P in Cmce, Li interstitial defect | ML-r2SCAN+rVV10 with HSE06 band edges (remark: further charges may be stable) | (0/1+) CTL above the VBM 0.33 eV
Cs2TiO3 in Cmcm, interstitial Cs | ML-r2SCAN with HSE06 band edges (remark: further charges may be stable) | (0/1+) CTL above the VBM 4.45 eV